Machine-learning estimates, not calculations

Task: estimate the ML-estimated r²SCAN+rVV10 result for LiPd(0001) [P-6m2] on a Cu₆Sn₅(100) [C2/c] substrate.
Answer: W_sep 2.25 J/m2

Q: What does ML-estimated r²SCAN+rVV10 give for Ti(10-10) [P6₃/mmc] on a BaCl₂(100) [Pnma] substrate (remark: this method failed a lab check: work of separation)?
A: The W_sep is 1.08 J/m2.

Q: What does ML-estimated r²SCAN+rVV10 give for PrSF(001) [P4/nmm] on a RuAs₂(101) [Pnnm] substrate?
A: The W_sep is 0.92 J/m2.

Q: What does ML-estimated r²SCAN+rVV10 give for YB₂(11-20) [P6/mmm] on a CoAl(110) [Pm-3m] substrate?
A: The W_sep is 2.86 J/m2.

Task: estimate the ML-estimated r²SCAN+rVV10 result for CaS(100) [Fm-3m] on an Y₂Si₂O₇(110) [C2/m] substrate.
Answer: W_sep 0.82 J/m2

Task: estimate the ML-estimated r²SCAN+rVV10 result for Fm-3m Ca(111) on P6/mmm FeSn(20-21).
Answer: W_sep 1.87 J/m2

Task: estimate the ML-estimated r²SCAN+rVV10 result for P4132 Nb3Al2C(110) on P4/mmm TiAl(101).
Answer: W_sep 3.57 J/m2

Task: estimate the ML-estimated r²SCAN+rVV10 result for Pmc21 ScAlN2(100) [wurtzite (11-20)] on Fd-3m ZnGa2O4(111).
Answer: W_sep 3.17 J/m2

Q: What does ML-estimated r²SCAN+rVV10 give for Cu₆Sn₅(001) [C2/c] on a Pt(110) [Fm-3m] substrate?
A: The W_sep is 3.69 J/m2.

Q: What does ML-estimated r²SCAN+rVV10 give for I41/amd YSi2(001) on Fm-3m Rb2Te(110) (remark: this method failed a lab check: work of separation)?
A: The W_sep is 0.45 J/m2.

Task: estimate the ML-estimated r²SCAN+rVV10 result for Cu₃Sn(001) [Pmmn] on a NiSi₂(111) [Fm-3m] substrate.
Answer: W_sep 1.61 J/m2

Q: What does ML-estimated r²SCAN+rVV10 give for Te₂SO₇(010) [Pmn2₁] on a La₂O₂Se(01-11) [P-3m1] substrate?
A: The W_sep is 0.22 J/m2.

Task: estimate the ML-estimated r²SCAN+rVV10 result for TaIr₃(110) [Pm-3m] on a NaLuS₂(10-14) [R-3m] substrate (remark: this method failed a lab check: work of separation).
Answer: W_sep 2.34 J/m2

Task: estimate the ML-estimated r²SCAN+rVV10 result for Zr₃Si(110) [P4₂/n] on a MgTiO₃(01-12) [R-3] substrate (remark: this method failed a lab check: work of separation).
Answer: W_sep 2.54 J/m2

Task: estimate the ML-estimated r²SCAN+rVV10 result for P213 RuSi(110) on I-42d AgInS2(110).
Answer: W_sep 1.61 J/m2

Task: estimate the ML-estimated r²SCAN+rVV10 result for Ti₆Ge₅(011) [Ibam] on a RbLuS₂(10-14) [R-3m] substrate (remark: this method failed a lab check: work of separation).
Answer: W_sep 1.2 J/m2